Estimated by a model fitted to DFT

Q: What does surrogate HSE06 give for Zr occupying one Ge site as a nearest neighbour of substitutional N on the O site in α-quartz GeO2 in P3121?
A: The binding energy at E_F = the host's own trapped hole's level is 1.19 eV.